{"compound": "glassy AgGeSb (atomic ratio Ag:Ge:Sb = 73:13:14)", "method": "ML-r2SCAN+rVV10", "remark": "a learned potential made the glass", "Young's modulus [GPa]": 50.3}